Task: estimate the ML-r2SCAN+rVV10 result for the (100) surface of orthorhombic strontium oxide (#57) (from the bulk band edges).
Answer: E_vac − E_VBM 3.68 eV

Q: What does ML-r2SCAN meta-GGA give for monoclinic AgBiMoO5 (#15)?
A: The bulk modulus B is 41.5 GPa.

Task: estimate the ML-r2SCAN+rVV10 result for triclinic CsLu6SbSe3S9 (#2).
Answer: predicted E_g 1.04 eV

Q: What does ML-r2SCAN meta-GGA give for Y and Ni on each other's sites in NiY (R-3m) (charge: 0)?
A: The swap energy ΔE_swap for two nearby atoms is 3.20 eV.

Task: estimate the ML-r2SCAN meta-GGA result for cubic Sr7YTh3Sb7N2 (#221) (remark: without LO-TO splitting).
Answer: ω_max(Γ) 367 cm-1

Task: estimate the ML-r2SCAN+rVV10 result for I4/mcm Cr5B3(001) on Pm-3m ScF3(100) (remark: this method failed a lab check).
Answer: separation work 1.28 J/m2

Task: estimate the ML-r2SCAN+rVV10 result for Nb3Si2(111) grown on MoSe2(0001) (remark: this method failed a lab check).
Answer: separation work 1.16 J/m2

Task: estimate the ML-r2SCAN meta-GGA result for amorphous SiO2/HfO2 with an oxide layer of 75% Mo and 25% Rb (remark: a learned potential made the glass; this method failed a lab check; the HfO2 is largely crystalline).
Answer: threshold-voltage change (ΔV_TH) -0.929 V

Q: What does an ML model of a dielectric-dependent hybrid + SOC give for β-In0.5Ga1.5O3/β-Al0.25In0.25Ga1.5O3 on β-Ga2O3(010) (remark: this method failed a lab check)?
A: The valence band step from the second layer to the first layer is 0.03 eV.

Q: What does ML-r2SCAN meta-GGA give for the IrTa/a-Al2O3 interface (remark: a learned potential made the glass)?
A: The unrelaxed work of separation is 2.88 J/m2.

Task: estimate the ML-r2SCAN meta-GGA result for the Mo(Al) alloy at 700 K.
Answer: free energy change per solute atom on segregation from the bulk to grain boundaries -0.23 eV

Q: What does ML-r2SCAN meta-GGA give for a dilute Y solute in A15 tungsten?
A: The solution energy referenced to the solute's elemental chemical potential is 2.91 eV.